Machine-learning estimates, not calculations

Ga2O3, Br interstitial with charge +3, β-phase by surrogate r2SCAN -> migration barrier 0.72 eV
bixbyite Sc2O3, interstitial Fe atom adjacent to the Li_Sc substitutional defect by ML-estimated HSE06 (remark: shallow levels aren't counted) -> distance of the +1/0 level below the conduction band 3.36 eV
monoclinic HfO2 (P21/c), Al substituting for Hf paired with a Na_Hf substitution by estimated HSE06 -> binding energy with pair and constituents neutral 1.46 eV
zinc-blende InP, complex of I on the P site and O at a P site by estimated HSE06 (remark: shallow levels aren't counted) -> transition level above valence band (+1/0) 1.32 eV